Surrogate-model predictions

[ML-estimated r2SCAN+rVV10] Te2SO7(010) with a Bi(01-12) overlayer (remark: this method failed a lab check: work of separation): work of separation = 0.11 J/m²
[ML-estimated r2SCAN+rVV10] CuAu3(100) with an InTe(100) overlayer: work of separation = 1.54 J/m²
[ML-estimated r2SCAN+rVV10] LiTa3O8(110) with a LiPb(10-11) overlayer (remark: this method failed a lab check: work of separation): work of separation = 1.07 J/m²
[ML-estimated r2SCAN+rVV10] Rh(111) on top of CaZrO3(001) (remark: this method failed a lab check: a work of adhesion's change between two substrates): work of separation = 1.58 J/m²
[ML-estimated r2SCAN+rVV10] NaNO3(0001) with a Ni(111) overlayer (remark: this method failed a lab check: work of separation): work of separation = 1.42 J/m²
[ML-estimated r2SCAN+rVV10] Pbcm PbO(100) on P42/mnm ZnF2(101): work of separation = 0.41 J/m²
[ML-estimated r2SCAN+rVV10] Fm-3m Ir(100) on P-3m1 SiTe2(0001): work of separation = 2.8 J/m²
[ML-estimated r2SCAN+rVV10] Re(0001) on MgTiO3(0001) (ilmenite structure) (remark: this method failed a lab check: a work of adhesion's change between two substrates): work of separation = 0.94 J/m²
[ML-estimated r2SCAN+rVV10] SrS(100) with a LaCu2(10-11) overlayer (remark: this method failed a lab check: work of separation): work of separation = 0.75 J/m²
[ML-estimated r2SCAN+rVV10] Zr2N2S(0001) with a V3Sb(111) overlayer (remark: this method failed a lab check: work of separation): work of separation = 2.91 J/m²
[ML-estimated r2SCAN+rVV10] CaCl2(110) with an InS(010) overlayer: work of separation = 0.65 J/m²
[ML-estimated r2SCAN+rVV10] ZnSiN2(010) with a Zr3AlN(021) overlayer (remark: this method failed a lab check: work of separation): work of separation = 3.07 J/m²